Task: estimate the ML-r²SCAN+rVV10 result for RbNa<sub>3</sub>Be<sub>4</sub>Cl<sub>12</sub> (R32, no. 155).
Answer: electron band mass 0.48 m_e

Q: What does ML-r²SCAN+U+rVV10 give for CsKFe<sub>2</sub>Br<sub>8</sub> (Pmn2<sub>1</sub>, no. 31)?
A: The electron band mass is 33 m_e.

Task: estimate the ML-r²SCAN+rVV10 result for K<sub>4</sub>ClSb<sub>3</sub> (P4<sub>2</sub>/n, no. 86).
Answer: electron band mass 0.73 m_e

Task: estimate the ML-r²SCAN+U+rVV10 result for Cs2WOBr5 (I4mm).
Answer: electron band mass 4.5 m_e

Task: estimate the ML-r2SCAN meta-GGA result for RbNaPbTiO<sub>4</sub> (R3, no. 146).
Answer: electron band mass 1.54 m_e

Q: What does ML-r2SCAN meta-GGA give for HgBeS<sub>2</sub> (Pmn2<sub>1</sub>, no. 31)?
A: The electron band mass is 0.237 m_e.

Task: estimate the ML-r²SCAN+rVV10 result for Na<sub>2</sub>CrMoO<sub>7</sub> (P-3, no. 147).
Answer: electron band mass 10.4 m_e

Q: What does ML-r²SCAN+rVV10 give for Cd<sub>2</sub>Sc<sub>2</sub>S<sub>5</sub> (R3m, no. 160)?
A: The electron band mass is 0.94 m_e.

Task: estimate the ML-r²SCAN+rVV10 result for Cs<sub>2</sub>AcInSe<sub>4</sub> (P2/m, no. 10).
Answer: electron band mass 0.36 m_e

Task: estimate the ML-r²SCAN+U result for STeO<sub>3</sub> (P6<sub>3</sub>22, no. 182).
Answer: electron band mass 1.10 m_e

Task: estimate the ML-r²SCAN+U result for CaFe<sub>10</sub>O<sub>16</sub> (C222<sub>1</sub>, no. 20).
Answer: electron band mass 3.8 m_e

Q: What does ML-HSE06 with spin-orbit coupling where it matters, over all directions give for Mg<sub>2</sub>Ti<sub>3</sub>O<sub>8</sub> (P6<sub>3</sub>mc, no. 186)?
A: The electron band mass is 2.38 m_e.

Q: What does ML-r²SCAN+U give for CaMn(PO<sub>4</sub>)<sub>2</sub> (C2/c, no. 15)?
A: The electron band mass is 10.6 m_e.

Task: estimate the ML-r²SCAN+rVV10 result for As<sub>2</sub>Se<sub>3</sub>O<sub>12</sub> (P2<sub>1</sub>/c, no. 14).
Answer: electron band mass 0.83 m_e

Q: What does ML-r²SCAN+U give for Ce3Er2Si45Sb5Mo10 (C2/c)?
A: The electron band mass is 1.03 m_e.

Q: What does ML-r²SCAN+U give for LiMnO(PO<sub>4</sub>) (P-1, no. 2)?
A: The electron band mass is 2.48 m_e.

Q: What does ML-r²SCAN+rVV10 give for Ca<sub>3</sub>AsF<sub>3</sub> (I4<sub>1</sub>32, no. 214)?
A: The electron band mass is 0.67 m_e.

Q: What does ML-r2SCAN meta-GGA give for CuAlTeO6 (P42nm)?
A: The electron band mass is 6.3 m_e.

Task: estimate the ML-r2SCAN meta-GGA result for double perovskite Ca<sub>2</sub>AlNbO<sub>6</sub>.
Answer: electron band mass 1.69 m_e

Task: estimate the ML-HSE06 with spin-orbit coupling where it matters, over all directions result for BeC<sub>4</sub>O<sub>9</sub> (Ccc2, no. 37).
Answer: electron band mass 2.07 m_e

Task: estimate the ML-r2SCAN meta-GGA result for Gd<sub>5</sub>Lu<sub>3</sub>O<sub>12</sub> (I2<sub>1</sub>2<sub>1</sub>2<sub>1</sub>, no. 24).
Answer: electron band mass 0.56 m_e

Task: estimate the ML-r²SCAN+rVV10 result for Rb<sub>2</sub>CsSeS<sub>2</sub> (C2/m, no. 12).
Answer: electron band mass 0.72 m_e

Q: What does ML-r2SCAN meta-GGA give for Na2CeCuS4 (P1)?
A: The electron band mass is 19.8 m_e.

Task: estimate the ML-r²SCAN+rVV10 result for Ba<sub>2</sub>MgHfS<sub>5</sub> (Cmc2<sub>1</sub>, no. 36).
Answer: electron band mass 0.57 m_e

Task: estimate the ML-r²SCAN+rVV10 result for LiHfPtTl (F-43m, no. 216).
Answer: electron band mass 1.01 m_e

Task: estimate the ML-r²SCAN+rVV10 result for Li<sub>2</sub>SrSnO<sub>4</sub> (I-42m, no. 121).
Answer: electron band mass 0.45 m_e

Task: estimate the ML-r2SCAN meta-GGA result for potassium scandium molybdate (P-3m1, no. 164).
Answer: electron band mass 1.53 m_e

Task: estimate the ML-r2SCAN meta-GGA result for ZnGa<sub>4</sub>S<sub>7</sub> (C2, no. 5).
Answer: electron band mass 0.28 m_e

Task: estimate the ML-r²SCAN+rVV10 result for Tl<sub>2</sub>MgGeO<sub>4</sub> (P2<sub>1</sub>, no. 4).
Answer: electron band mass 0.62 m_e

Task: estimate the ML-r2SCAN meta-GGA result for Rb<sub>2</sub>Ba<sub>3</sub>Sn<sub>2</sub>H<sub>6</sub>O<sub>10</sub> (I4<sub>1</sub>/amd, no. 141).
Answer: electron band mass 0.50 m_e

Task: estimate the ML-HSE06 with spin-orbit coupling where it matters, over all directions result for BaCdO<sub>2</sub> (P4/mmm, no. 123).
Answer: electron band mass 0.257 m_e

Q: What does ML-r²SCAN+U give for CoVO<sub>4</sub> (I4<sub>1</sub>md, no. 109)?
A: The electron band mass is 2.12 m_e.